langbeinite-type Be$_{3}$F$_{12}$K$_{2}$Mg$_{2}$(110) slab by ML-r²SCAN -> surface formation energy 0.62 J m-2